compound, method, remark, barrier height Φ_Bn [eV]
TaB on GaSb(110), ML-r2SCAN with HSE06 band edges, this method failed a lab check, 0.26